ML-r2SCAN with HSE06's shift predicts that amorphous Zn70W15Ge15 oxide (remark: a learned potential made the glass; this method failed a lab check) has an estimated Tauc gap of 3.60 eV. ML-r2SCAN with HSE06's shift predicts that amorphous Al90Si5B5 oxynitride with 50% N (remark: a learned potential made the glass; this method failed a lab check) has an estimated Tauc gap of 4.37 eV.